Learned estimates of DFT results (not calculations)

[ML-r2SCAN+rVV10] rhombohedral La5Y5Sb8P2 (R-3m): volume = 30.3 Å³/atom
[ML-r2SCAN+U] cubic KCuNiF6 (F-43m): volume = 12.7 Å³/atom
[ML-DFT (r2SCAN)] orthorhombic NaMnSnS4 (Imma): volume = 22.1 Å³/atom
[ML-DFT (r2SCAN)] monoclinic Y4Ga8Cu16Ni (Cm): volume = 14.8 Å³/atom